- In0.75Al0.25As0.3125P0.125Sb0.5625/Al0.125Ga0.875Sb on InAs(001): ML-HSE06 + SOC (remark: this method failed a lab check) valence band offset ΔE_v (positive if lower in Al₀.₁₂₅Ga₀.₈₇₅Sb) -0.22 eV
- (21-30)-oriented hexagonal ZnSr₂Ge₃ surface (#194): ML-r²SCAN E_ads(H) from r2SCAN -0.48 eV
- monoclinic gallium(I) oxide (#7), O diffusing interstitially, path: the easiest: ML-r2SCAN on a learned potential's paths migration energy barrier 0.72 eV
- tetragonal WCoPa₂ZrS₈ (#123): ML-r²SCAN ω_p 1.31 eV
- Gd2ThTi12Ni3Sn8 (R-3m): ML-r²SCAN estimated E_gap 0.00 eV
- triclinic Mg₃La₂Ca₃Na₆As₈ (#2): ML-r2SCAN+rVV10 compression modulus 44.3 GPa
- tetragonal IrZr₃Ba₂₄O₃₁Se (#99): ML-r2SCAN, quasi-harmonic to first order mean linear thermal expansion coefficient at room temperature from r2SCAN 11.7 10⁻⁶/K
- AlSbO4 (I41md): ML-r²SCAN electronic part of the relative permittivity at the r²SCAN level 3.71